Note: every value here is a machine-learned estimate of the named method's result; none was calculated or measured. Some random noise has been added.

With surrogate r2SCAN, the interface segregation energy for a single As atom replacing Si located at the Si(111)/TaCr2 (relaxed from COD 1527318) boundary (remark: an idealized interface) is about -0.5 eV.
The entry for substitutional Be on the Si site at the boundary between Si(001) and a film of ScZn (remark: an idealized interface) records the surrogate r2SCAN segregation energy per atom (most stable interface position minus a position inside the semiconductor) as about -2.2 eV.
The table lists the surrogate r2SCAN relaxed work of adhesion for Ru(0001) on andalusite-type Al2SiO5(001) with 4.9e14 N atoms per square centimetre trapped beneath the film (remark: not checked against measurements) as 0.7 J/m².
System: Ir(111) deposited over S impurities at 6.9e14 cm⁻² on BaO-ended BaSnO3(001) (cubic perovskite structure) (remark: not checked against measurements); functional: surrogate r2SCAN; interfacial work of separation: about 0.2 J/m2.
As for the 1NN complex of a single In vacancy with one W atom in an interstitial position in InP, the complex binding energy (sum of the two neutral formation energies minus that of the neutral pair) with surrogate HSE06 comes out at 4.46 eV.
Based on surrogate HSE06, the complex binding energy (sum of the two neutral formation energies minus that of the neutral pair) for one Al atom in an interstitial position with the S-on-O substitution as its nearest neighbour in HfSiO4 is estimated at 0.2 eV.
Estimated work of separation (relaxed separated slabs minus the joined interface, per unit area, with the impurity on its preferred side) for Sb(0001) bonded to anti-CdI2-type Ta2C(01-11) with 4.1 atoms of N per square nanometre in between (remark: not checked against measurements) (surrogate r2SCAN): 0.25 J/m2.
The surrogate HSE06 number for the pair binding energy (energy of the isolated neutral defects minus that of the neutral pair) of one Cd atom in place of a host W atom immediately neighbouring Si substituting for S in monolayer WS2 is 1.5 eV.
For the Er5Si3 (Mn5Si3 type)/SiGe(001) heterointerface hosting substitutional S on the Si site (remark: an idealized interface), the minimum segregation energy (interface minus semiconductor interior, at the most favourable site) expected from surrogate r2SCAN is -4.7 eV.
Surrogate HSE06 predicts the defect-defect binding energy for Zr occupying one Si site adjacent to one F atom in place of a host Ge atom in SiGe, ordered as zinc blende (the real alloy is random) (remark: all defects neutral) to be 2.69 eV.
Within the surrogate HSE06 approximation, the sequential binding energy (energy with which the preformed neutral cluster holds one further neutral interstitial) for the N interstitial held at a vacancy decorated with four Se on adjacent substitutional sites in silicon takes the value -0.01 eV.
Q: What is the surrogate HSE06 pair stabilization energy (energy saved by combining two neutral defects into a neutral complex) for interstitial vanadium with Co at an interstitial site as its nearest neighbour in Al2O3 (R-3c)? A: about 0.7 eV.
With the surrogate HSE06 functional, the pairwise binding energy for the Nb interstitial and one F atom in an interstitial position side by side in LaAlO3 (R-3c) (remark: all defects neutral) works out to 4.6 eV.
The surrogate r2SCAN+rVV10 data give the work of separation for the Ni(001)/N-ended TaN(11-21) (ε-TaN structure) interface with 1.1e15 O atoms per square centimetre (remark: this method has passed no lab check, and failed one on pairs that react) as 1.3 J/m2.
For the bulk-to-interface transfer energy (dopant energy at the best interface site minus that in the semiconductor) of interstitial S at the interface of Si(110) with an overlayer of TaB (remark: an idealized interface), surrogate r2SCAN yields -1.9 eV.
